Estimated by a model fitted to DFT

When a BaAg2 (011)/sodium bromide (110) junction is calculated with ML-estimated r²SCAN+rVV10 (remark: this method failed a lab check: work of separation), the interface separation energy is 0.62 J/m^2.

When a tantalum monoboride (010)/beryllium selenide (100) junction is calculated with ML-estimated r²SCAN+rVV10 (remark: this method failed a lab check: work of separation), the interface separation energy is 2.58 J/m^2.

We ran ML-estimated r²SCAN+rVV10 on P-3m1 BaMg2Sb2(0001) on R-3m RbLaS2(10-11) and found that its interface separation energy is 0.59 J/m^2.

When P42/mnm ZnSb2O6(100) on R-3m KLaTe2(10-14) is calculated with ML-estimated r²SCAN+rVV10, the interface separation energy is 1.09 J/m^2.

We ran ML-estimated r²SCAN+rVV10 on a Pt2Si3 (0001)/strontium yttrium oxide (100) junction (remark: this method failed a lab check: work of separation) and found that its interface separation energy is 1.3 J/m^2.

We ran ML-estimated r²SCAN+rVV10 on an YAg (110)/lutetium titanate (110) junction (remark: this method failed a lab check: work of separation) and found that its interface separation energy is 1.85 J/m^2.

We ran ML-estimated r²SCAN+rVV10 on an AlB2-type yttrium disilicide (11-20)/ZrPtGe (101) junction and found that its interface separation energy is 2.45 J/m^2.

When a krypton difluoride (112)/lanthanum indate (001) junction is calculated with ML-estimated r²SCAN+rVV10, the interface separation energy is 2.14 J/m^2.

We ran ML-estimated r²SCAN+rVV10 on Pnma ZrGe(110) on F-43m GaAs(110) (remark: this method failed a lab check: work of separation) and found that its interface separation energy is 1.47 J/m^2.

When a PdCoO2 (0001)/Ti3Se4 (10-10) junction is calculated with ML-estimated r²SCAN+rVV10, the interface separation energy is 2.95 J/m^2.

We ran ML-estimated r²SCAN+rVV10 on P63/mmc Os(0001) on Fm-3m SrS(100) (remark: this method failed a lab check: work of separation) and found that its interface separation energy is 0.95 J/m^2.

When a hexagonal lanthanum (0001)/RbSmSe2 (0001) junction is calculated with ML-estimated r²SCAN+rVV10 (remark: this method failed a lab check: work of separation), the interface separation energy is 0.34 J/m^2.

When a silver chloride (100)/lutetium nitride (100) junction is calculated with ML-estimated r²SCAN+rVV10, the interface separation energy is 0.89 J/m^2.

We ran ML-estimated r²SCAN+rVV10 on a platinum (111)/MgAu (110) junction and found that its interface separation energy is 3.1 J/m^2.

When a RbSmSe2 (10-14)/SrBi2O4 (100) junction is calculated with ML-estimated r²SCAN+rVV10, the interface separation energy is 0.37 J/m^2.

When a titanium trialuminide (112)/niobium phosphide (001) junction is calculated with ML-estimated r²SCAN+rVV10, the interface separation energy is 4.05 J/m^2.